Approximate values from a learned model for possibly hypothetical materials (not first-principles results):

When Y₅Sb₄P in I4/mmm is calculated with ML-r²SCAN, quasi-harmonic to first order, the average linear CTE at 300 K (r2SCAN) is 11 ×10⁻⁶ K⁻¹.